ErNiIn in No. 189 was studied in ML-r2SCAN, where its bulk modulus equals 98 GPa.

Within ML-r²SCAN+rVV10, C₂₄H₂₄CoN₆O₂Se₂ in No. 64 is found to have a mean electron effective mass of 10.9 electron masses.

amorphous 83.7HfO₂–8.1Nb₂O₅–8.1Al₂O₃ (mol%) was studied in ML-r2SCAN (remark: a learned potential made the glass), where its static dielectric constant equals 18.6.

Within ML-r²SCAN with HSE06's shift, amorphous Si55Ni34La11 oxide (remark: a learned potential made the glass; this method failed a lab check) is found to have a predicted Tauc gap of 5.45 eV.

The (101̄1) facet of disilicon trioxide in No. 148 was studied in ML-r²SCAN+rVV10, where its ionization potential equals 6.42 eV.

P solute in Ir at 400 K was studied in ML-r2SCAN, where its free energy of segregation to grain boundaries equals -1.80 eV.

Within ML-r2SCAN, LuMg3Zr15Co20 in P63/mmc is found to have a plasma frequency of 1.77 eV.

Within ML-RPBE, the (110) facet of Nb₃Tc₂ in No. 139 is found to have an adsorption energy of H by RPBE of -0.81 eV.

Within ML-r2SCAN, TaS2 on ZnSe(001) is found to have an interface energy of 0.43 J/m².

Within ML-r²SCAN and r²SCAN+rVV10, HfTi3Se2S6 in P-1 is found to have a static dielectric constant of 57.9.

Within ML-r²SCAN+rVV10 with HSE06 band edges, C_As in cadmium silicon diarsenide in No. 122 (under the most favorable growth conditions for the defect) (remark: further charges may be stable) is found to have a formation energy with Fermi level in mid gap of 2.07 eV.

Within ML-HSE06, the (001) facet of RhSbS₃ in No. 62 (from the bulk band edges) is found to have an ionization potential of 5.47 eV.